Compound	Space group	System	Method	Remark	Result
Fm-3m Cu(100) on F-43m TiCoSb(100)	-	-	ML-r2SCAN+rVV10	this method failed a lab check	work of separation 2.7 J/m²
amorphous Ta6As6Te62Se26	-	-	ML-r2SCAN+D3	a learned potential made the glass	estimated gap without tail states 1.0 eV
hexagonal Mg	P6_3/mmc, No. 194	dilute As impurity	ML-r2SCAN	-	heat of solution from its element -0.7 eV
monoclinic Na3AlBr6	C2, No. 5	-	ML-HSE06	-	estimated band gap 5.0 eV
monoclinic Cs3AcBi2Se6	C2/m, No. 12	-	ML-r2SCAN+rVV10	-	formation energy -1.3 eV/atom
monoclinic Sr2BiMnO6	C2/m, No. 12	-	ML-HSE06	-	estimated band gap 1.3 eV
orthorhombic V2CrWC4(001) surface	Pmmn, No. 59	-	ML-PBEsol	-	work function 4.4 eV
orthorhombic YCuS2 (100)/rock-salt MgO (100) heterojunction	-	-	ML-r2SCAN+rVV10 with HSE06 band edges	-	valence offset (film less substrate) 1.1 eV
orthorhombic Ca2PbTe3	Immm, No. 71	-	ML-r2SCAN+rVV10	-	estimated band gap 2.0 eV
Cd (0001)/YPO4 (100) interface	-	-	ML-r2SCAN+rVV10	this method failed a lab check	work of separation 0.5 J/m²
orthorhombic Y4Zr6Se2S3(010) surface	Amm2, No. 38	-	ML-r2SCAN+rVV10	-	work function 3.3 eV
cubic NaGa4SnP3	P-43m, No. 215	-	ML-r2SCAN+rVV10	-	estimated band gap 0.3 eV
amorphous AlO1.13N0.25	-	-	ML-r2SCAN+rVV10	a learned potential made the glass	Young's modulus 177 GPa
Zr8V4CN8	Cmmm	N migration by the vacancy mechanism, path: the easiest	ML-r2SCAN on a learned potential's paths	-	migration barrier 3.1 eV
tetragonal Nb3S	P4_2/nbc, No. 133	single S ↔ Nb site swap, charge: 0	ML-r2SCAN	-	energy to exchange two nearby atoms 2.6 eV
SiAs2Se4	Cm	(51-2) surface	ML-r2SCAN	-	surface energy 0.1 J/m2
Y2ScFeSn3	C2/m	-	ML-r2SCAN	-	shear modulus 44 GPa
LaCeO2Se	P3m1	-	ML-r2SCANh	without LO-TO splitting	highest zone-center phonon 422 cm-1
orthorhombic Mg2SeO	Pna2_1, No. 33	-	ML-r2SCAN	-	mean lattice thermal conductivity with one isotope of each element at 300 K by the Boltzmann equation in r2SCAN 10 W/(m K)
rhombohedral Bi2Te2S	R-3m, No. 166	Bi diffusing interstitially, ion charge: 3, path: the easiest	ML-r2SCAN+rVV10 on a learned potential's paths	-	migration barrier 1.1 eV
Sb in Mo at 550 K	-	-	ML-r2SCAN	-	free energy of segregation to grain boundaries -1.1 eV
rhombohedral LiFeTi2O6	R3, No. 146	-	ML-r2SCAN, quasi-harmonic to first order	-	mean linear thermal expansion at 300 K by r2SCAN 10 10⁻⁶/K
Li5Mg2Ga3Ni6Pd4	I4/mmm	-	ML-r2SCAN	-	bulk modulus 104 GPa
orthorhombic VCl5	P2_12_12_1, No. 19	-	ML-r2SCAN+rVV10	-	hole mass 6 m_e